Surrogate-model predictions

One O atom in place of a host Hf atom adjacent to a single Mg atom replacing Hf in ferroelectric orthorhombic HfO2 was studied in ML-estimated HSE06 (remark: shallow levels aren't counted), where its energy of the 0/-1 transition below the conduction band bottom equals 4.49 eV. A nearest-neighbor pair of O in place of one C atom and Bi on the C site in 4H-SiC [P63mc] was studied in ML-HSE06, where its energy lowering upon pairing, Bi_C(0) + O_C(0) → Bi_C–O_C(0) equals 1.65 eV.